Estimated by a model fitted to DFT

With ML-HSE06, we obtain for a magnesium substitutional on hafnium neighboring oxygen on the hafnium site in polar orthorhombic hafnium(IV) oxide (Pca2_1) a binding energy (positive if they attract) (Mg_Hf(-2) + O_Hf(-5) → Mg_Hf–O_Hf(-7)) of -0.85 eV.